# Approximate values from a learned model for real and hypothetical materials

ML-r²SCAN+rVV10 with HSE06 band edges run on PbWO4(101) covered by Mo(110) finished: electron barrier = 1.41 eV
ML-r²SCAN+rVV10 with HSE06 band edges run on YTaO4(010) covered by Ir(001) finished: electron barrier = 1.66 eV
ML-r²SCAN+rVV10 run on Fm-3m HgF2(100) on P2/c InTaO4(110) (remark: this method failed a lab check) finished: work of separation = 1.60 J/m²
ML-RPBE run on NiFeAl2Cr2O8 (Imm2), (110) surface finished: adsorption energy of H by RPBE = -0.35 eV
ML-r²SCAN+rVV10 run on orthorhombic Ca2Ge(100) covered by monoclinic Bi2O3(010) (remark: this method failed a lab check) finished: work of separation = 1.85 J/m²
ML-r²SCAN+rVV10 with HSE06 band edges run on Pm-3m NdZn(110) on P4/nmm Ba2OTe(001) (remark: this method failed a lab check; 4f levels left out) finished: electron barrier = 0.13 eV
ML-DFT-r2SCAN run on tetragonal ordered Cd0.5Zn0.5SiP2 (I-4, tetragonal) finished: electronic permittivity = 9.5
ML-r²SCAN with hybrid band edges, after melting in r²SCAN run on amorphous Hf0.9Al0.1O1.95 on InAs (remark: this method failed a lab check) finished: electron barrier = 3.46 eV